ML-DFT (r2SCAN) predicts that the neutral Rh vacancy (VRh) in Rh<sub>4</sub>La<sub>3</sub>Sb<sub>4</sub> (space group Immm) (rhodium-rich environment) has a change in net magnetic moment of 0.01 μ_B.
ML-DFT (r2SCAN) predicts that the neutral La vacancy (VLa) in Fe<sub>7</sub>LaO<sub>12</sub> (space group I2<sub>1</sub>2<sub>1</sub>2<sub>1</sub>) (lanthanum-rich environment) has a change in net magnetic moment of 0.48 μ_B.
ML-DFT (r2SCAN) predicts that the neutral Ni vacancy (VNi) in Ni<sub>3</sub>Rh<sub>7</sub> (space group P6<sub>3</sub>mc) (nickel-rich environment) has a change in net magnetic moment of -0.78 μ_B.
ML-DFT (r2SCAN) gives the neutral Co vacancy (VCo) in CoZr<sub>2</sub>PTe (space group P6<sub>3</sub>/mmc) (cobalt-rich environment) a change in net magnetic moment of 0.06 μ_B.
ML-DFT (r2SCAN) predicts that a neutral Hf vacancy in Co2HfSi (space group Fm-3m) (Hf-rich) has a change in net magnetic moment of -3.13 μ_B.
ML-DFT (r2SCAN) gives a neutral Ir vacancy in Sc6Cr9Ir5 (space group P6322) (Ir-rich) a change in net magnetic moment of 0.33 μ_B.
ML-DFT (r2SCAN) gives the neutral O vacancy (VO) in SrTa<sub>2</sub>As<sub>6</sub>O<sub>21</sub> (space group P2<sub>1</sub>/c) (oxygen-rich environment) a change in net magnetic moment of 0.00 μ_B.
ML-DFT (r2SCAN) gives a neutral Lu vacancy in Cu2Lu2O5 (space group Pna21) (Lu-rich) a change in net magnetic moment of 1.12 μ_B.
ML-r2SCAN+rVV10 predicts that the neutral O vacancy (VO) in GeO<sub>2</sub> (germania) (space group I-42d) (oxygen-rich environment) has a change in net magnetic moment of 0.02 μ_B.
ML-DFT (r2SCAN) gives a neutral Co vacancy in Cu2CoSe4 (space group Fd-3m) (Co-rich) a change in net magnetic moment of 0.16 μ_B.
ML-DFT (r2SCAN) predicts that the neutral Sr vacancy (VSr) in TiSrN<sub>2</sub> (space group Pmmn) (strontium-rich environment) has a change in net magnetic moment of 0.02 μ_B.
ML-r2SCAN+rVV10 predicts that a neutral In vacancy in AuInTe2 (space group I-42m) (In-rich) has a change in net magnetic moment of 0.78 μ_B.
ML-DFT (r2SCAN) gives the neutral Hf vacancy (VHf) in Sc<sub>4</sub>HfSi<sub>5</sub> (space group P4/mmm) (hafnium-rich environment) a change in net magnetic moment of 0.00 μ_B.
ML-DFT (r2SCAN) predicts that the neutral Ga vacancy (VGa) in Ga<sub>5</sub>Ti<sub>6</sub> (space group P6<sub>3</sub>/mmc) (gallium-rich environment) has a change in net magnetic moment of 0.01 μ_B.
ML-r2SCAN+rVV10 predicts that the neutral Mg vacancy (VMg) in Mg<sub>2</sub>TeSe (space group Cm) (magnesium-rich environment) has a change in net magnetic moment of 0.11 μ_B.
ML-DFT (r2SCAN) predicts that a neutral Sb vacancy in Sr3Al3Ge2SbO14 (space group P321) (Sb-rich) has a change in net magnetic moment of 1.00 μ_B.